phosphorene monolayer in contact with Cd(0001) by ML-r²SCAN+rVV10 => energy per unit area to separate the interface into unrelaxed slabs 0.5 J m⁻²
BaCaSn2O6 (R-3) by ML-r²SCANh => static relative permittivity 11
Bi<sub>2</sub>InS<sub>4</sub>F (C2/m) by ML-DFT-r2SCAN => electronic part of the relative permittivity at the r²SCAN level 9
copper mercury selenide CuHgSe<sub>2</sub> (I-42d), (001) surface by ML-r²SCAN+rVV10 => workfunction 5.6 eV
MoSi<sub>2</sub>N<sub>4</sub> monolayer in contact with Ru(11-20) by ML-r²SCAN+rVV10 with HSE06 band edges (remark: this method failed a lab check) => E<sub>c</sub> − E<sub>F</sub> at the interface 0.1 eV
intermetallic Mg<sub>2</sub>CuAl (R-3m) by ML-DFT-r2SCAN => estimated E<sub>gap</sub> 0.0 eV
LiSr<sub>4</sub>Mg<sub>7</sub>ON<sub>7</sub> (P3m1), point defect O<sub>i</sub> by ML-r²SCAN with HSE06 band edges (remark: further charges may be stable) => donor level (+/0) above E<sub>v</sub> 0.4 eV
BaCuBSe3 (C2/m), P on Cu's site, in the growth that favours it most by ML-r²SCAN+rVV10 with HSE06 band edges (remark: further charges may be stable) => defect formation energy E^f for a mid-gap Fermi level 2.3 eV
vanadium tin phosphide V<sub>5</sub>SnP<sub>3</sub> (C2/c) by ML-DFT-r2SCAN => formation enthalpy -0.7 eV per atom
Zr<sub>4</sub>Zn<sub>15</sub>InFeAu<sub>2</sub> (R3m) by ML-DFT-r2SCAN => Drude plasma frequency 2.3 eV
Ni<sub>3</sub>Sn<sub>4</sub>(100) on MgF<sub>2</sub>(100) by ML-r²SCAN+rVV10 with HSE06 band edges (remark: this method failed a lab check) => E<sub>c</sub> − E<sub>F</sub> at the interface 2.4 eV
Sb<sub>2</sub>Te<sub>3</sub> monolayer in contact with Ag(110) by ML-r²SCAN+rVV10 with HSE06 band edges (remark: this method failed a lab check) => E<sub>c</sub> − E<sub>F</sub> at the interface -0.3 eV
NaYSiO<sub>4</sub> (sodium yttrium orthosilicate) (Pnma), T = 300 K by ML-r²SCAN+U => isotopically pure lattice thermal conductivity 5 W m-1 K-1
Cs<sub>4</sub>BaSr<sub>3</sub>As<sub>4</sub>O<sub>12</sub> (P1) by ML-DFT-r2SCAN => bulk elastic modulus 32 GPa
molybdenum disilicide-type WSi<sub>2</sub>(101)–Pt(111) interface by ML-r²SCAN+rVV10 (remark: this method failed a lab check) => interface separation energy 4.4 J m⁻²
Hf<sub>2</sub>GeSiO<sub>8</sub> (I-4m2) by ML-DFT-r2SCAN => electronic part of the relative permittivity at the r²SCAN level 3.9